Surrogate-model predictions

crystal, case, theory, energy released by the reaction Ni_Hf(0) + O_i(+2) → Ni_Hf–O_i(+2) [eV]
baddeleyite-type HfO2, Ni on Hf's site next to interstitial O, estimated HSE06, 0.98